Estimated by a model fitted to DFT

| Crystal | Functional | Remark | Interfacial work of separation [J m⁻²] |
|---|---|---|---|
| Im-3m Fe(110)/P63/mcm Y5Si3(0001) | ML-r2SCAN+rVV10 | - | 3.23 |
| Fm-3m VN(100)/I4/m Ti4O5(100) | ML-r2SCAN+rVV10 | - | 2.23 |
| Pnnm In4Te3(010) on P-4m2 InGaSb2(100) [zincblende (110)] | ML-r2SCAN+rVV10 | - | 0.43 |
| Fm-3m ThP(100)/Fd-3m LiGa(110) | ML-r2SCAN+rVV10 | - | 1.18 |
| I-42m Zr3GeO8(001)/Pna21 CdP2(010) | ML-r2SCAN+rVV10 | - | 0.65 |
| P-6m2 LiPd(10-11) on P63/mmc Mo2GaC(10-12) | ML-r2SCAN+rVV10 | - | 2.54 |
| P21/m Pt6Si5(001) on Pbca PdSe2(001) | ML-r2SCAN+rVV10 | this method failed a lab check: work of separation | 1.1 |
| P6/mmm NbAu2(10-10)/R-3c Zr3O(10-11) | ML-r2SCAN+rVV10 | - | 3.87 |